According to ML-r²SCAN and r²SCAN+rVV10, CsDyS2 (space group R3) has a static dielectric constant of 12.1.

At the ML-r²SCANh level, Mg2Zr5N8 (space group F222) shows a static dielectric constant of 42.6.

At the ML-r²SCAN and r²SCAN+rVV10 level, Ho2TeSe2 (space group Immm) shows a static dielectric constant of 14.6.

According to ML-r²SCAN, La8RuTa7O31N (space group P1) has a static dielectric constant of 32.7.

According to ML-r²SCAN+rVV10 and PBEsol+U, Ba3AgNpS6 (space group R-3c) has a static dielectric constant of 16.6.

According to ML-r²SCAN, Cs2Li3InO4 (space group Ibam) has a static dielectric constant of 11.3.

At the ML-r²SCAN level, Si2B3O7N (space group R32) shows a static dielectric constant of 3.79.

At the ML-r²SCAN level, BiF3 (space group Pnma) shows a static dielectric constant of 44.9.

According to ML-r²SCAN, Cs3SrCaUTe6 (space group C2/c) has a static dielectric constant of 11.9.

According to ML-r²SCAN, NaSc3TaSbO10 (space group Pnma) has a static dielectric constant of 21.2.

At the ML-r²SCAN level, Tl2Sc2US6 (space group C2/m) shows a static dielectric constant of 19.3.

At the ML-r²SCAN and r²SCAN+rVV10 level, Sn2GeTe3 (space group Cmc2_1) shows a static dielectric constant of 44.1.

At the ML-r²SCAN level, Zn2Sn2SbAs3 (space group P222_1) shows a static dielectric constant of 17.3.

At the ML-r²SCAN level, KSmMo2O8 (space group I-4) shows a static dielectric constant of 11.0.

According to ML-r²SCAN and r²SCAN+rVV10, C7H4IN (space group P2_1/c) has a static dielectric constant of 4.34.

At the ML-r²SCAN and r²SCAN+rVV10 level, RuTeSe (space group Pbca) shows a static dielectric constant of 22.3.

At the ML-r²SCAN level, H2AlO(BO3) (space group P21/c) shows a static dielectric constant of 6.02.

According to ML-r²SCANh, GeInAsS (space group Pc) has a static dielectric constant of 11.4.

At the ML-r²SCAN and HSE06 level, Ca5O(PO4)3 (space group P63/m) shows a static dielectric constant of 9.5.

At the ML-r²SCAN level, In2Mo3O12 (space group R-3c) shows a static dielectric constant of 6.22.

According to ML-r²SCAN+rVV10, HgMo3Se6 (space group P1) has a static dielectric constant of 15.5.

According to ML-r²SCAN+U and HSE06, MnZr2GeSe6 (space group R3) has a static dielectric constant of 35.8.

According to ML-r²SCAN, Na3Nb5H2Br20O5 (space group P-1) has a static dielectric constant of 7.7.

According to ML-r²SCAN and r²SCAN+rVV10, Tl2ZnI4 (space group P21) has a static dielectric constant of 12.9.